These calculated values have been blurred a little, so none is exact

formula; symmetry; case; theory; remark; result
ordered Hf0.5Zr0.5O2; Pc; zirconium-site aluminum adjacent to hafnium-site gallium (AlZr–GaHf), an ordered alloy; approximate HSE06 hybrid DFT; the host may rearrange around Al_Zr–Ga_Hf(0); transition level above valence band (0/-2) 1.11 eV
m-HfO2; -; oxygen-site sulfur adjacent to hafnium-site strontium (SO–SrHf); approximate HSE06 hybrid DFT; -; transition level above valence band (+2/0) 1.88 eV